Estimates, from a fitted model

# ML-estimated lattice constant c [angstroms]; ML-estimated Debye temperature [kelvin]; ML-estimated average volume per atom [Å³]
F<sub>6</sub>LiMn (No. 148) 15.85, 360, 11.63
BiGe<sub>3</sub>InTe<sub>6</sub> (No. 166) 35.70, 160, 29.8
BaCu<sub>1.03</sub>In<sub>0.97</sub>As<sub>2</sub> (No. 139) 15.75, 240, 24.6
GdTlIr (P-62m) 4.291, 180, 21.6
Co<sub>2</sub>La (No. 139) 6.90, 210, 17.00
BaCdHSb (No. 129) 8.17, 220, 25.6
Ba<sub>5</sub>Co<sub>4</sub>O<sub>21</sub>Y<sub>8</sub> (No. 87) 6.97, 390, 14.15
Ni<sub>0.25</sub>Ti<sub>0.95</sub>V<sub>0.05</sub>S<sub>2</sub> (No. 164) 10.71, 400, 17.28
F<sub>6</sub>GeZn (No. 148) 13.44, 370, 12.09
Ba<sub>2</sub>CCl<sub>2</sub>O<sub>3</sub> (No. 127) 7.53, 240, 19.89
Br<sub>2</sub>Ca<sub>2</sub>MgO<sub>2</sub> (No. 139) 16.20, 340, 18.50
LaPt<sub>2</sub>Sn<sub>2</sub> (No. 129) 10.59, 190, 22.1
As<sub>7</sub>Fe<sub>9</sub>Pr<sub>2</sub>Sn<sub>3</sub> (No. 174) 5.10, 300, 16.78
YCo<sub>3.7</sub>Cu<sub>0.3</sub>B (No. 191) 7.53, 440, 12.48
LaCr<sub>0.94</sub>V<sub>0.06</sub>Ge<sub>3</sub> (No. 194) 5.90, 260, 19.10
Br<sub>5</sub>CuK<sub>3</sub> (No. 140) 12.59, 150, 32.0